Machine-learning estimates, not calculations

{"compound": "cubic zinc telluride", "system": "Br-P pair (Br_Te–P_Zn)", "method": "surrogate DFT-HSE06", "binding energy of the complex (energy released on pairing) for n-type limit, E_F = E_c [eV]": 0.99}
{"compound": "zincblende gallium arsenide", "system": "migration of the Br interstitial, 3+ charge state", "method": "ML-DFT-r2SCAN", "migration barrier [eV]": 1.61}
{"compound": "beta-gallium oxide", "system": "Si-on-Ga substitution paired with a vanadium interstitial", "method": "ML-DFT-HSE06", "binding energy of the complex (energy released on pairing) for Si_Ga⁺ + vanadium_i⁺ -> (Si_Ga–vanadium_i)²⁺ [eV]": -0.38}
{"compound": "polar orthorhombic hafnium oxide", "space_group": "Pca2_1, No. 29", "system": "Sc-Si pair (Sc_Hf–Si_Hf)", "method": "surrogate DFT-HSE06", "remark": "shallow levels aren't counted", "charge-state transition level (-/2-) referenced to the VBM [eV]": 5.1}
{"compound": "CaF2", "space_group": "Fm-3m", "system": "O on F's site next to Si on Ca's site", "method": "ML-estimated DFT-HSE06", "remark": "shallow levels aren't counted", "charge-state transition level (+/-) referenced to the VBM [eV]": 7.23}
{"compound": "diamond cubic silicon", "system": "Cl-K pair (Cl_i–K_i)", "method": "ML-estimated DFT-HSE06", "binding energy of the complex (energy released on pairing) for neutral pair from neutral constituents [eV]": 0.57}
{"compound": "anatase (titanium dioxide)", "system": "Ca-vacancy pair (Ca_Ti–Vac_O)", "method": "surrogate DFT-HSE06", "binding energy of the complex (energy released on pairing) for E_F = E_v + E_g/2 [eV]": 0.5}
{"compound": "zinc-blende GaSb", "space_group": "F-43m", "system": "vacancy of Sb next to interstitial Li", "method": "ML-DFT-HSE06", "binding energy of the complex (energy released on pairing) for p-type limit, E_F = E_v [eV]": 0.38}
{"compound": "hexagonal gallium nitride", "system": "vacancy-Cu pair (Vac_N–Cu_i)", "method": "estimated DFT-HSE06", "remark": "shallow levels aren't counted", "charge-state transition level (2+/+) referenced to the VBM [eV]": 2.26}
{"compound": "monoclinic zirconia", "system": "In-S pair (In_Zr–S_O)", "method": "ML-estimated DFT-HSE06", "binding energy of the complex (energy released on pairing) for E_F = E_v + E_g/2 [eV]": 0.59}
{"compound": "wurtzite zinc oxide", "space_group": "P6_3mc, No. 186", "system": "Zn-Zn pair (Zn_i–Zn_i)", "method": "ML-DFT-HSE06", "binding energy of the complex (energy released on pairing) for neutral pair from neutral constituents [eV]": -0.53}
{"compound": "α-alumina", "system": "Cl-O pair (Cl_O–O_i)", "method": "surrogate DFT-HSE06", "remark": "shallow levels aren't counted", "charge-state transition level (+/-) referenced to the VBM [eV]": 3.68}
{"compound": "cubic cadmium telluride", "system": "I-Y pair (I_Te–Y_Cd)", "method": "surrogate DFT-HSE06", "remark": "shallow levels aren't counted", "charge-state transition level (2+/0) referenced to the VBM [eV]": 1.39}
{"compound": "c-boron nitride", "system": "Sr-Cl pair (Sr_B–Cl_i)", "method": "ML-predicted DFT-HSE06", "binding energy of the complex (energy released on pairing) for Sr_B⁰ + Cl_i⁺ -> (Sr_B–Cl_i)⁺ [eV]": 1.36}
{"compound": "wurtzite AlN", "space_group": "P63mc", "system": "C on Al's site next to a vacancy of Al", "method": "estimated DFT-HSE06", "binding energy of the complex (energy released on pairing) for E_F = E_v + E_g/2 [eV]": 2.59}
{"compound": "Cu2O", "space_group": "Pn-3m", "system": "Ar migration by the interstitial mechanism, cuprite, charge 0", "method": "surrogate DFT-r2SCAN", "migration barrier [eV]": 0.38}
{"compound": "HZO (HfZrO4)", "space_group": "Pc, No. 7", "system": "Ag-H pair (Ag_Zr–H_i), ordered alloy", "method": "surrogate DFT-HSE06", "binding energy of the complex (energy released on pairing) for neutral pair from neutral constituents [eV]": 5.16}
{"compound": "IGZO (InGaZnO4)", "space_group": "P2/m, No. 10", "system": "As-Li pair (As_Zn–Li_Ga), ordered alloy", "method": "surrogate DFT-HSE06", "binding energy of the complex (energy released on pairing) for As_Zn³⁺ + Li_Ga²⁻ -> (As_Zn–Li_Ga)⁺ [eV]": 2.34}
{"compound": "beta-silicon nitride", "system": "C-Re pair (C_N–Re_Si)", "method": "estimated DFT-HSE06", "binding energy of the complex (energy released on pairing) for C_N⁰ + Re_Si⁺ -> (C_N–Re_Si)⁺ [eV]": 1.25}
{"compound": "3C-SiC", "space_group": "F-43m", "system": "Ag on Si's site next to interstitial Cr", "method": "surrogate DFT-HSE06", "binding energy of the complex (energy released on pairing) for Ag_Si²⁻ + Cr_i⁺ -> (Ag_Si–Cr_i)⁻ [eV]": 2.89}
{"compound": "rutile germanium dioxide", "space_group": "P4_2/mnm, No. 136", "system": "N-Zr pair (N_O–Zr_Ge)", "method": "ML-predicted DFT-HSE06", "binding energy of the complex (energy released on pairing) for N_O⁰ + Zr_Ge⁰ -> (N_O–Zr_Ge)⁰ [eV]": -0.27}
{"compound": "zincblende SiGe", "system": "As-Fe pair (As_Ge–Fe_i), ordered alloy", "method": "surrogate DFT-HSE06", "binding energy of the complex (energy released on pairing) for E_F = E_v + E_g/2 [eV]": 0.05}
{"compound": "zircon-type hafnium silicate", "system": "migration of the W interstitial, 1+ charge state", "method": "ML-estimated DFT-r2SCAN", "migration barrier [eV]": 1.19}
{"compound": "wurtzite beryllium oxide", "system": "migration of the In interstitial, 3+ charge state", "method": "surrogate DFT-r2SCAN", "migration barrier [eV]": 1.72}